Q: What does ML-hybrid DFT (HSE06) give for NaMg2VCrBr10 (P2_1/c, No. 14)?
A: The estimated E_gap is 2.3 eV.

Task: estimate the ML-DD-RSH-CAM result for Y on In's site in Ca3In2S6 (C2/c) (remark: further charges may be stable).
Answer: charge-state transition level (1+/0) referenced to the VBM 0.5 eV

Task: estimate the ML-DFT (r2SCAN) result for ScZr3Ru4 (Pnna, No. 52).
Answer: shear modulus μ 87 GPa

Q: What does ML-r²SCAN+U give for CaV2(P2O7)2 (P-1, No. 2)?
A: The conduction-band effective mass is 19 m_0.